# A fitted model's guesses for real and hypothetical materials (not first-principles results)

According to ML-r2SCAN+rVV10 shifted to the HSE06 gap, monoclinic F2 H28 O9 Si22 in C2 has an efficiency of an ideal solar cell 0.5 μm thick by direct absorption of 0.5 %.

According to ML-r2SCAN shifted to the HSE06 gap, LiAg3Ta4O12 in R3c has an efficiency of an ideal solar cell 0.5 μm thick by direct absorption of 0.2 %.

At the ML-r2SCAN+U shifted to the HSE06 gap level, KMnHF6 in P1 shows an efficiency of an ideal solar cell 0.5 μm thick by direct absorption of 0.1 %.

At the ML-r2SCAN+rVV10 shifted to the HSE06 gap level, triclinic C9H11Cu3S2 in P-1 shows an efficiency of an ideal solar cell 0.5 μm thick by direct absorption of 3.4 %.

At the ML-r2SCAN shifted to the HSE06 gap level, tetragonal Ba2 C3 F1 Li1 in P4/mbm shows an efficiency of an ideal solar cell 0.5 μm thick by direct absorption of 13.3 %.

According to ML-r2SCAN+rVV10 shifted to the HSE06 gap, orthorhombic Cs3 Ru1 S3 in Cmcm has an efficiency of an ideal solar cell 0.5 μm thick by direct absorption of 23.2 %.

According to ML-r2SCAN shifted to the HSE06 gap, Be2CdZnS4 in I-42m has an efficiency of an ideal solar cell 0.5 μm thick by direct absorption of 0.3 %.

At the ML-r2SCAN+rVV10 shifted to the HSE06 gap level, YMgSBr3 in P21/c shows an efficiency of an ideal solar cell 0.5 μm thick by direct absorption of 0.0 %.

At the ML-r2SCAN shifted to the HSE06 gap level, Ca3Al3TaSn2O14 in P321 shows an efficiency of an ideal solar cell 0.5 μm thick by direct absorption of 0.0 %.

At the ML-r2SCAN shifted to the HSE06 gap level, NaCuO2 in P63/mmc shows an efficiency of an ideal solar cell 0.5 μm thick by direct absorption of 4.9 %.

At the ML-r2SCAN shifted to the HSE06 gap level, orthorhombic As1 O3 Rb1 in P2_12_12_1 shows an efficiency of an ideal solar cell 0.5 μm thick by direct absorption of 0.0 %.

At the ML-r2SCAN shifted to the HSE06 gap level, Ra4Cu3HfO9 in Pm-3n shows an efficiency of an ideal solar cell 0.5 μm thick by direct absorption of 4.9 %.

According to ML-r2SCAN shifted to the HSE06 gap, orthorhombic C8 Gd4 Na1 O24 Sc3 in Fmm2 has an efficiency of an ideal solar cell 0.5 μm thick by direct absorption of 0.0 %.

According to ML-r2SCAN shifted to the HSE06 gap, CaPtO2 in C2/m has an efficiency of an ideal solar cell 0.5 μm thick by direct absorption of 4.1 %.

According to ML-r2SCAN+rVV10 shifted to the HSE06 gap, triclinic In2 Nb2 Se5 Si1 Te5 in P1 has an efficiency of an ideal solar cell 0.5 μm thick by direct absorption of 25.3 %.

At the ML-r2SCAN+rVV10 shifted to the HSE06 gap level, triclinic Br4 Ca1 Fe2 H20 O20 Sb28 in P-1 shows an efficiency of an ideal solar cell 0.5 μm thick by direct absorption of 9.0 %.